Machine-learning estimates, not calculations

cubic GaAs, nearest-neighbor pair of interstitial beryllium and a carbon atom occupying an arsenic site
functional: ML-HSE06
binding energy with the Fermi level at mid-gap: 1.09 eV